Output of a DFT surrogate for real and hypothetical materials (not simulated directly).

Calculations on LaZn3Ga3 intermetallic [P21/m, #11] with ML-r²SCAN yield an E_form of -0.4 eV atom⁻¹.
Calculations on amorphous Si52Fe48 oxynitride with 35% N with ML-r²SCAN+rVV10 (remark: a learned potential made the glass) yield a density of 3.7 g/cc.